- TiPb2 (space group P4/mmm): ML-r²SCAN optical absorption per unit volume of a small spherical particle in water between 700 and 1350 nm 4.52 μm²/μm³
- Ra4O(PO4)2 (space group P21): ML-r²SCAN maximum effective transverse piezoelectric stress constant of a clamped thin film 0.182 C/m2